Surrogate-model predictions

Formula; Theory; Remark; Ideal work of separation [J m-2]
Au(001) on TiSi2(111) (C54 structure); ML-r2SCAN+rVV10; this method has passed no lab check, and failed one on pairs that react; 2.29
Mo3Ge (100) on ThN (100); ML-r2SCAN+rVV10; -; 3.07